| compound | space group | system | theory | remark | result |
|---|---|---|---|---|---|
| Sr₈Ga₃(001) | P-1, no. 2 | - | ML-r²SCAN+rVV10 | - | workfunction 2.6 eV |
| antifluorite-type Li₂O(111)–Ga(010) interface | - | - | ML-r²SCAN+rVV10 with HSE06 band edges | - | Φ_Bn 5.3 eV |
| Nb₃Be/amorphous ZrO₂ interface | - | - | ML-DFT (r2SCAN) | a learned potential made the glass | work of adhesion W_ad for rigid separation 3.4 J/m2 |
| Hf-terminated orthorhombic perovskite-type SrHfO₃(101)–Zn(0001) interface | - | - | ML-r²SCAN+rVV10 with HSE06 band edges | - | Φ_Bn 2.5 eV |
| LuAlSeS2 | P21/c | Lu on S's site, in the growth that favours it most | ML-r²SCAN with HSE06 band edges | further charges may be stable | midgap formation energy 3.3 eV |
| Na₂MnSe₃ | C2/m, no. 12 | - | ML-r²SCAN+rVV10 | - | B_0 42 GPa |
| Cs₂BiCl₄H₂ | C2/m, no. 12 | - | ML-r²SCAN+rVV10 | - | heat of formation -1.4 eV per atom |
| Pt2AuAl | I4/mmm | - | ML-DFT (r2SCAN) | - | heat of formation -0.6 eV per atom |
| Pt₃Pd | Pm-3m, no. 221 | - | ML-DFT (r2SCAN) | - | B_0 250 GPa |
| Y₃O₃(ORb)Te | R-3m, no. 166 | - | ML-optB86b-vdW | - | estimated E_g 0.8 eV |
| C49-TiSi2 on diamond(001) | - | - | ML-DFT (r2SCAN) | - | specific interface energy γ_i 3.4 J/m2 |
| two-layer TaTe₂I₂ | - | - | ML-r²SCAN+rVV10 | this method failed a lab check | work of separation 0.24 J/m2 |